{"compound": "two-layer HgGeSe3", "method": "ML-r²SCAN+rVV10", "remark": "this method failed a lab check", "ideal work of separation [J/m^2]": 0.284}
{"compound": "bilayer V2Te6I", "method": "ML-r²SCAN+rVV10", "remark": "this method failed a lab check", "ideal work of separation [J/m^2]": 0.312}
{"compound": "two-layer LuBr(OH)2", "method": "ML-r²SCAN+rVV10", "remark": "this method failed a lab check", "ideal work of separation [J/m^2]": 0.747}
{"compound": "two-layer MoGa2S4", "method": "ML-r²SCAN+rVV10", "remark": "this method failed a lab check", "ideal work of separation [J/m^2]": 0.284}